Surrogate-model predictions

Compound, Method, Remark, Work of separation [J/m²]
film of Cr (110) on Mg-terminated KMgF3 (001), ML-estimated r²SCAN+rVV10, this method failed a lab check: a work of adhesion's change between two substrates, 0.6
Fm-3m PtSn2(110) on Pnma YF3(111), ML-estimated r²SCAN+rVV10, this method failed a lab check: work of separation, 0.4
film of Cu (111) on HfSi (111), ML-estimated r²SCAN+rVV10, "this method has passed no lab check, and failed one on pairs that react", 2.94
tetragonal CoSn2 (101) on top of cubic TmAu (110), ML-estimated r²SCAN+rVV10, -, 2.1